| Formula | Symmetry | System | Method | Remark | Acceptor ionization energy (0/-) [eV] |
|---|---|---|---|---|---|
| orthorhombic RhGeTe | No. 61 | N$_{Te}$ defect | ML-r²SCAN with HSE06 band edges | further charges may be stable | 0.29 |
| tetragonal CaLa$_{2}$O$_{4}$ | No. 88 | Li$_{Ca}$ defect | ML-r²SCAN with HSE06 band edges | further charges may be stable | 0.87 |
| rhombohedral ZnTiO$_{3}$ (zinc metatitanate) | No. 148 | Vac$_{O}$ defect | ML-DD-RSH-CAM | further charges may be stable | 4.82 |
| KZn2(HPO4)(PO4) | #2 | K monovacancy | ML-hybrid DFT (HSE06) | further charges may be stable | 0.73 |
| tetragonal LiSr$_{2}$C$_{3}$H | No. 127 | Ti$_{Sr}$ defect | ML-DD-RSH-CAM | further charges may be stable | 2.10 |
| monoclinic Ba$_{2}$VP$_{3}$ | No. 15 | Pt$_{V}$ defect | ML-hybrid DFT (HSE06) | further charges may be stable | 0.68 |
| orthorhombic Ca$_{2}$MgAs$_{2}$ | No. 36 | Li$_{Ca}$ defect | ML-hybrid DFT (HSE06) | further charges may be stable | 0.04 |
| orthorhombic Sr$_{5}$Ga$_{6}$O$_{14}$ | No. 36 | Vac$_{Ga}$ defect | ML-r²SCAN with HSE06 band edges | further charges may be stable | 1.77 |
| rhombohedral BiScS$_{3}$ | No. 160 | O$_{Bi}$ defect | ML-DD-RSH-CAM | further charges may be stable | 0.45 |
| orthorhombic BaGa$_{2}$Al$_{2}$Se$_{7}$ | No. 31 | Ba$_{Ga}$ defect | ML-hybrid DFT (HSE06) | further charges may be stable | 0.86 |
| orthorhombic SrAgAsO$_{4}$ | No. 63 | Y$_{O}$ defect | ML-hybrid DFT (HSE06) | further charges may be stable | 2.47 |
| monoclinic SnO$_{2}$ (tin(IV) oxide) | No. 14 | Cr$_{Sn}$ defect | ML-PBE0 | further charges may be stable | 2.13 |
| monoclinic Zn(N$_{3}$)$_{2}$ (zinc diazide) | No. 14 | C$_{N}$ defect | ML-r²SCAN+rVV10 with HSE06 band edges | further charges may be stable | 1.55 |
| cubic N (elemental nitrogen) | No. 227 | C$_{N}$ defect | ML-hybrid DFT (HSE06) | further charges may be stable | 2.97 |
| monoclinic Ag$_{4}$HgC$_{2}$S$_{7}$ | No. 9 | S$_{Hg}$ defect | ML-hybrid DFT (HSE06) | further charges may be stable | 1.07 |
| trigonal ordered W$_{0.5}$Mo$_{0.5}$S$_{2}$ | No. 164 | Vac$_{W}$ defect | ML-hybrid DFT (HSE06) | further charges may be stable | 0.40 |
| tetragonal KSrI$_{2}$F | No. 129 | Vac$_{Sr}$ defect | ML-hybrid DFT (HSE06) | further charges may be stable | 1.15 |
| monoclinic ZnGeAsSb | No. 9 | Vac$_{As}$ defect | ML-r²SCAN with HSE06 band edges | further charges may be stable | 0.12 |
| rhombohedral CdGaAsS | No. 160 | Li$_{Cd}$ defect | ML-hybrid DFT (HSE06) | further charges may be stable | 0.07 |
| orthorhombic GaAsTe | No. 62 | Ga$_{As}$ defect | ML-r²SCAN with HSE06 band edges | further charges may be stable | 0.70 |
| tetragonal ordered Cd$_{0.5}$Zn$_{0.5}$Te | No. 122 | N$_{Te}$ defect | ML-hybrid DFT (HSE06) | further charges may be stable | 0.04 |
| tetragonal AgCuZnWTe$_{4}$ | No. 82 | Vac$_{Ag}$ defect | ML-r²SCAN+rVV10 with HSE06 band edges | further charges may be stable | 0.05 |
| monoclinic Sc$_{9}$Al$_{9}$Tl$_{14}$O$_{48}$ | No. 12 | Tl$_{Sc}$ defect | ML-hybrid DFT (HSE06) | further charges may be stable | 2.58 |
| tetragonal ordered Hg$_{0.5}$Cd$_{0.5}$Te | No. 115 | Li$_{Hg}$ defect | ML-hybrid DFT (HSE06) | further charges may be stable | 0.03 |
| BaCuSi2P3 | P21/m | C on P's site | ML-r²SCAN with HSE06 band edges | further charges may be stable | 0.08 |
| Ca(SH)2 | Pnnm | Ta on H's site | ML-hybrid DFT (HSE06) | further charges may be stable | 3.66 |
| Cu2CdSiTe4 | I-42m | Li on Cd's site | ML-hybrid DFT (HSE06) | further charges may be stable | 0.04 |
| rhombohedral NaAsF$_{6}$ (sodium hexafluoroarsenate(V)) | No. 148 | Vac$_{Na}$ defect | ML-r²SCAN with HSE06 band edges | further charges may be stable | 2.77 |
| SrSi6ON8 | Imm2 | Li on Sr's site | ML-DD-RSH-CAM | further charges may be stable | 1.49 |
| rhombohedral Sr$_{3}$MgPtO$_{6}$ | No. 167 | Li$_{Mg}$ defect | ML-hybrid DFT (HSE06) | further charges may be stable | 0.66 |
| orthorhombic SrCaMnS$_{3}$ | No. 63 | Gd$_{Sr}$ defect | ML-hybrid DFT (HSE06) | further charges may be stable; 4f levels left out | 3.06 |
| orthorhombic Sr$_{2}$ScGaO$_{5}$ | - | N$_{O}$ defect | ML-r²SCAN with HSE06 band edges | further charges may be stable | 1.53 |